Output of a DFT surrogate:

When NiCd2F8 (C2/m, #12) is calculated with ML-r²SCAN, the electron band mass is 5 m0. We ran ML-PBEsol on the (118) surface of Cr2Rh3 (I4/mmm) and found that its electron work function is 4.7 eV.